crystal; space group; system; functional; remark; result
CdMn4S5; I212121; -; ML-r²SCAN+rVV10; -; electron effective mass 0.84 m_e
rhombohedral InF3(01-12) with an orthorhombic Ir3Si4(100) overlayer, fit 2; -; -; ML-r²SCAN+rVV10 with HSE06 band edges; this method failed a lab check; electron barrier height 0.65 eV
CsCdIr3; I4mm; (116) surface; ML-r²SCAN+rVV10; -; γ_surf 0.73 J/m2
TlTi3S6; P-3m1; -; ML-r2SCAN meta-GGA; -; plasma frequency 2.21 eV
IrGa on Ga2AsP(110); -; -; ML-r2SCAN meta-GGA; -; specific interfacial energy 0.76 J/m2
Np3O8; Pm; -; ML-r2SCAN meta-GGA; -; electron effective mass 6.6 m_e
Rb4CeY3Te8; R-3m; Zr(Y) center; ML-r²SCAN+rVV10 with HSE06 band edges; further charges may be stable; transition level ε(+/0) measured from the VBM 1.41 eV
SrAl2O4; P212121; -; ML-r2SCAN meta-GGA; -; electron effective mass 0.44 m_e